Estimated by a model fitted to DFT

Calculations on γ-LiAlO2-type LiAlO$_{2}$(100) covered by Pd(001) with ML-estimated r2SCAN+rVV10 (remark: this method failed a lab check: a work of adhesion's change between two substrates) yield an ideal work of separation of 0.81 J/m2. Calculations on tetragonal PdHg(101)/antiperovskite Ti$_{3}$InN(100) with ML-estimated r2SCAN+rVV10 yield an ideal work of separation of 2.49 J/m2. Calculations on hexagonal Tc(0001)/orthorhombic TiGe$_{2}$(010) with ML-estimated r2SCAN+rVV10 yield an ideal work of separation of 3.49 J/m2. With ML-estimated r2SCAN+rVV10, we obtain for monoclinic Ni$_{3}$Sn$_{4}$(001)/cubic KMgF$_{3}$(100) (remark: this method failed a lab check: work of separation) an ideal work of separation of 0.4 J/m2. Calculations on Sn-terminated orthorhombic perovskite-type CaSnO$_{3}$(010) covered by Hf(0001) with ML-estimated r2SCAN+rVV10 (remark: this method failed a lab check: a work of adhesion's change between two substrates) yield an ideal work of separation of 4.96 J/m2. With ML-estimated r2SCAN+rVV10, we obtain for Fm-3m Pt(111) on I-42d CuGaS2(103) (remark: this method failed a lab check: work of separation) an ideal work of separation of 2.03 J/m2. With ML-estimated r2SCAN+rVV10, we obtain for Fm-3m PtIn2(110) on P-6m2 WN(10-10) an ideal work of separation of 1.1 J/m2. Calculations on antiperovskite Ti$_{3}$AlN(100)/tetragonal AlInP$_{2}$(100) [zincblende (110)] with ML-estimated r2SCAN+rVV10 (remark: this method failed a lab check: work of separation) yield an ideal work of separation of 1.81 J/m2. Calculations on tetragonal FeNi(101)/hexagonal PtSn(10$\bar{1}$0) with ML-estimated r2SCAN+rVV10 yield an ideal work of separation of 2.36 J/m2. With ML-estimated r2SCAN+rVV10, we obtain for P6/mmm TiB2(0001) on Fm-3m InTe(100) an ideal work of separation of 2.92 J/m2. With ML-estimated r2SCAN+rVV10, we obtain for cubic YPd$_{3}$(111)/L12 ThRh$_{3}$(100) an ideal work of separation of 3.43 J/m2. Calculations on cubic Li$_{3}$Sb(111)/tetragonal BaTe$_{3}$(100) with ML-estimated r2SCAN+rVV10 yield an ideal work of separation of 0.97 J/m2. Calculations on bcc Nb(100)/cubic NbC(100) with ML-estimated r2SCAN+rVV10 yield an ideal work of separation of 4.77 J/m2. With ML-estimated r2SCAN+rVV10, we obtain for α-Ti$_{3}$SiC$_{2}$(10$\bar{1}$2)/cubic InAs(100) (remark: this method failed a lab check: work of separation) an ideal work of separation of 1.82 J/m2. With ML-estimated r2SCAN+rVV10, we obtain for tetragonal V$_{3}$B$_{2}$(201)/hexagonal Zr$_{5}$Si$_{3}$(10$\bar{1}$0) an ideal work of separation of 4.58 J/m2. With ML-estimated r2SCAN+rVV10, we obtain for Pnma PtGe(001) on I41md TaAs(103) an ideal work of separation of 1.63 J/m2. With ML-estimated r2SCAN+rVV10, we obtain for bismite-type Bi$_{2}$O$_{3}$($\bar{1}$01) covered by Cu(001) (remark: this method failed a lab check: a work of adhesion's change between two substrates) an ideal work of separation of 1.07 J/m2. Calculations on cubic SrTiO$_{3}$(100)/cubic PbTe(110) with ML-estimated r2SCAN+rVV10 yield an ideal work of separation of 0.62 J/m2. Calculations on orthorhombic TiSi(110)/monoclinic MgGeO$_{3}$(11$\bar{1}$) with ML-estimated r2SCAN+rVV10 (remark: this method failed a lab check: work of separation) yield an ideal work of separation of 1.67 J/m2. With ML-estimated r2SCAN+rVV10, we obtain for orthorhombic NiSi(001)/monoclinic MoO$_{2}$(100) an ideal work of separation of 1.92 J/m2. Calculations on orthorhombic ScAlN$_{2}$(110) [wurtzite (10-10)]/rhombohedral MgAl$_{2}$Se$_{4}$(0001) with ML-estimated r2SCAN+rVV10 yield an ideal work of separation of 0.41 J/m2. Calculations on Cmcm TiSi2(021) on Im-3m Nb(110) with ML-estimated r2SCAN+rVV10 yield an ideal work of separation of 3.87 J/m2. With ML-estimated r2SCAN+rVV10, we obtain for hexagonal Ru(0001)/orthorhombic RuAs$_{2}$(001) (remark: this method failed a lab check: work of separation) an ideal work of separation of 3.5 J/m2. With ML-estimated r2SCAN+rVV10, we obtain for fcc Pd(110)/trirutile Bi$_{2}$MgO$_{6}$(110) (remark: this method failed a lab check: work of separation) an ideal work of separation of 2.64 J/m2.